Surrogate-model predictions

interface between Ir (001) and Al-terminated Ti$_3$AlC$_2$ (0001) (312 MAX type); surrogate r2SCAN+rVV10 (remark: this method has passed no lab check, and failed one on pairs that react); reversible work per unit area to separate the interface into two free surfaces: 5.71 J m⁻²
rhombohedral NaTmS$_2$ (10$\bar{1}$4)/cubic Li$_2$AgSb (110); surrogate r2SCAN+rVV10; work per unit area to separate the interface into two free surfaces: 0.72 J m⁻²
face-centered cubic Al (111)/cubic MgAl$_2$O$_4$ (111); surrogate r2SCAN+rVV10 (remark: this method failed a lab check: work of separation); work per unit area to separate the interface into two free surfaces: 2.34 J m⁻²
orthorhombic NiSi (011)/B2 TmTl (100); surrogate r2SCAN+rVV10; work per unit area to separate the interface into two free surfaces: 3.44 J m⁻²
δ-TaNi$_3$ (100)/cubic Fe (110); surrogate r2SCAN+rVV10; work per unit area to separate the interface into two free surfaces: 5.09 J m⁻²
interface between Cu (001) and TiB (210) (FeB type); surrogate r2SCAN+rVV10 (remark: this method has passed no lab check, and failed one on pairs that react); reversible work per unit area to separate the interface into two free surfaces: 3.65 J m⁻²
antifluorite Na$_2$O (110)/cubic La$_2$O$_3$ (110); surrogate r2SCAN+rVV10; work per unit area to separate the interface into two free surfaces: 1.67 J m⁻²
F-43m InP(110) on Fm-3m Na2Se(110); surrogate r2SCAN+rVV10; work per unit area to separate the interface into two free surfaces: 0.52 J m⁻²
CaF2-type NiSi$_2$ (110)/cubic PdCu$_3$ (100); surrogate r2SCAN+rVV10; work per unit area to separate the interface into two free surfaces: 3.18 J m⁻²
tetragonal Pd$_4$S (100)/face-centered cubic Pt (100); surrogate r2SCAN+rVV10; work per unit area to separate the interface into two free surfaces: 3.7 J m⁻²
monoclinic Cu$_6$Sn$_5$ (110)/face-centered cubic Al (100); surrogate r2SCAN+rVV10; work per unit area to separate the interface into two free surfaces: 2.02 J m⁻²
rhombohedral AlF$_3$ (10$\bar{1}$4)/hexagonal BaAgSb (10$\bar{1}$0); surrogate r2SCAN+rVV10; work per unit area to separate the interface into two free surfaces: 0.58 J m⁻²
stannite-type Cu$_2$CdSnTe$_4$ (001)/cubic RbMnF$_3$ (100); surrogate r2SCAN+rVV10; work per unit area to separate the interface into two free surfaces: 0.49 J m⁻²
β-ZrMo$_2$O$_8$ (20$\bar{1}$)/tetragonal Bi$_2$O$_2$Se (101); surrogate r2SCAN+rVV10; work per unit area to separate the interface into two free surfaces: 0.45 J m⁻²
I-42d AgInTe2(110) on Fm-3m PbTe(110); surrogate r2SCAN+rVV10; work per unit area to separate the interface into two free surfaces: 0.67 J m⁻²
CsCl-type PrMg (100)/double perovskite Ca$_3$WO$_6$ (010); surrogate r2SCAN+rVV10 (remark: this method failed a lab check: work of separation); work per unit area to separate the interface into two free surfaces: 1.96 J m⁻²
rhombohedral Sb$_2$Te$_3$ (0001)/hexagonal ZnS (0001)A [4H polytype]; surrogate r2SCAN+rVV10; work per unit area to separate the interface into two free surfaces: 0.47 J m⁻²
Cmcm BaZnOS(011) on R-3m Sr2NI(0001); surrogate r2SCAN+rVV10; work per unit area to separate the interface into two free surfaces: 0.64 J m⁻²
cubic LuMg (111)/hexagonal C (0001); surrogate r2SCAN+rVV10; work per unit area to separate the interface into two free surfaces: 1.16 J m⁻²
Pm-3m Ba3SnO(100) on I4/mcm Mo2B(101); surrogate r2SCAN+rVV10; work per unit area to separate the interface into two free surfaces: 1.96 J m⁻²
rhombohedral B$_{13}$C$_2$ (01$\bar{1}$2)/orthorhombic Bi$_2$TeO$_6$ (010); surrogate r2SCAN+rVV10 (remark: this method failed a lab check: work of separation); work per unit area to separate the interface into two free surfaces: 3.92 J m⁻²
interface between La (001) and TiN (001) (rock salt type); surrogate r2SCAN+rVV10 (remark: this method has passed no lab check, and failed one on pairs that react); reversible work per unit area to separate the interface into two free surfaces: 1.56 J m⁻²
Pm-3m ZrIr3(100) on Fm-3m Au(111); surrogate r2SCAN+rVV10; work per unit area to separate the interface into two free surfaces: 3.68 J m⁻²
L12 NbRh$_3$ (100)/CsCl-type TiRe (111); surrogate r2SCAN+rVV10; work per unit area to separate the interface into two free surfaces: 5.07 J m⁻²